formula	method	remark	unrelaxed work of separation [J/m^2]
ZrO₂/Cu₃Au interface	ML-r2SCAN	a learned potential made the glass	1.0
ZrO₂/Os₃Cd interface	ML-r2SCAN	a learned potential made the glass	1.0
Al₂O₃/CaTi interface	ML-r2SCAN	a learned potential made the glass	3.0
Al₂O₃/crystalline YZrN₂ interface	ML-r2SCAN	a learned potential made the glass	1.9